Surrogate-model predictions

4H-SiC, Sc substituting for Si in the first coordination shell of the Se-on-Si substitution by ML-HSE06 => binding energy (positive if they attract) (Fermi level at the conduction band's bottom) 0.3 eV
ZnO in P63mc, Fe interstitial in charge state +1, wurtzite by ML-estimated HSE06 => rate-limiting migration barrier 0.48 eV